ML estimates for real and hypothetical materials (not calculations)

We ran ML-r²SCAN on the (100) surface of CrPt4 (Im-3m) and found that its vacuum work function is 5.1 eV. When the (110) surface of Mn3Pd4 (I4/mmm) is calculated with ML-r²SCAN, the vacuum work function is 4.4 eV. We ran ML-r2SCAN+D4 on the (11-20) surface of MgAs2 (P-3m1) and found that its vacuum work function is 4.2 eV. When the (103) surface of Sc8Zn2GaSbO2 (Imma) is calculated with ML-r²SCAN, the vacuum work function is 3.4 eV. When the (331) surface of Heusler Ru2CrGe is calculated with ML-r²SCAN, the vacuum work function is 4.4 eV. We ran ML-PBEsol on the (100) surface of Zr4ZnGa (I422) and found that its vacuum work function is 3.8 eV. We ran ML-r²SCAN on the (10-11) surface of Ta2V3Cr (R-3m) and found that its vacuum work function is 3.8 eV. We ran ML-r²SCAN on the (11-1) surface of NiInSe2 (Cc) and found that its vacuum work function is 5.1 eV. We ran ML-r²SCAN on the (210) surface of Cu3Au (Pm-3m) and found that its vacuum work function is 4.6 eV. We ran ML-r2SCAN+rVV10 on the (213) surface of PbS2 (I4/mcm) and found that its vacuum work function is 4.7 eV. When the (100) surface of Au5BO4 (P21/c) is calculated with ML-r2SCAN+rVV10, the vacuum work function is 5.8 eV. When the (001) surface of SrAl2Ge2 (Pnma) is calculated with ML-r²SCAN, the vacuum work function is 3.4 eV. We ran ML-r²SCAN on the (10-11) surface of Li3Y3La2In2 (R-3m) and found that its vacuum work function is 2.9 eV. We ran ML-r²SCAN on the (211) surface of Cu6WNi (I4/mmm) and found that its vacuum work function is 4.6 eV. We ran ML-r²SCAN on the (210) surface of cerium monosilicide (CeSi) (Fm-3m) and found that its vacuum work function is 3.2 eV. We ran ML-r²SCAN on the (11-20) surface of Ti4CrB2MoN2 (R3m) and found that its vacuum work function is 3.7 eV.